Neural-network predictions for real and hypothetical materials (not simulated directly)

Compound; Space group; Theory; Remark; Result
AlPoTe3 (10-11) surface; P-31m, No. 162; ML-r2SCAN+D4; -; VBM depth below vacuum 5.14 eV
ZnSe(100) [F-43m] deposited on K2Te(110) [Fm-3m], fit 2; -; ML-r2SCAN+rVV10; this method failed a lab check; work of separation 0.55 J m-2